Estimates, from a fitted model

ML-estimated lattice thermal conductivity [W/m·K]:
Sr0.644Ba0.276Fe4Sb12.04 1.65
SbPPd 11.3
Nb₀.₁₇Re₀.₆₈CoSb 3.83
Ta₀.₈V₀.₂C 49.5
CoSi₀.₉₂Ge₀.₀₈ 7.0
Ag₃K₃P₂ 0.92
rhombohedral Mg₇Sn₂Cs₄ [R3̄m] 0.71
PPdSn 4.54
hexagonal NiTa₀.₉₉Cr₀.₀₁P [P6̄2m] 6.9
Ge₀.₉Pb₀.₁Bi₄Te₇ 0.64
tetragonal InZnSeO [P4/nmm] 3.54
Sc₂BaS₄ 3.36
SnMnTe₃ 0.93
Sn₂Cu₃ 1.20
Ga₀.₁Cu₂As₀.₉Se₃ 1.97
SnGaTa 3.43
cubic OsSb₂O [Im3̄] 4.31
BiCuZr 3.53
Mg₂ScAs₂ 5.7
Pb₀.₆₅Sn₀.₃₅S 0.79
TiSb₆Pd 1.50
LuNi0.9Co0.1Sb 4.02
STeTi 3.72
CdNa₄P₂ 1.46